{"compound": "boron subarsenide (B₆As)", "system": "carbon dopant on an arsenic site", "method": "ML-r2SCAN with HSE06 band edges", "remark": "further charges may be stable", "transition level above valence band (0/-1) [eV]": 0.4}
{"compound": "Lu2Zr3S9", "space_group": "Cmmm", "method": "ML-DFT-r2SCAN", "bulk modulus [GPa]": 50}
{"compound": "Ga₂O₃ (gallium oxide)", "space_group": "R3̄c", "system": "(011̄2) face, from the bulk band edges", "method": "ML-DFT-HSE06", "ionization potential [eV]": 8.0}
{"compound": "ZnInRe₃Mo(100) surface", "space_group": "P4₃32", "method": "ML-DFT-r2SCAN", "work function [eV]": 4.4}
{"compound": "In₀.₃₇₅Al₀.₅Ga₀.₁₂₅As/Al₀.₈₁₂₅Ga₀.₁₈₇₅As₀.₂₅Sb₀.₇₅ heterojunction grown on InAs(001)", "method": "ML-HSE06+SOC", "remark": "this method failed a lab check", "hole barrier from the first layer into the second [eV]": -0.2}
{"compound": "Pd (palladium)", "system": "isolated Ir solute atom", "method": "ML-DFT-r2SCAN", "heat of solution from its element [eV]": 0.5}
{"compound": "cubic C(111) contacted by Nb₂B₃(010), fit 2", "method": "ML-r2SCAN+rVV10 with HSE06 band edges", "remark": "this method failed a lab check", "electron barrier [eV]": 4.3}
{"compound": "BaMg₂P₂(0001) contacted by Cr(110)", "method": "ML-r2SCAN+rVV10 with HSE06 band edges", "remark": "this method failed a lab check", "electron barrier [eV]": 0.0}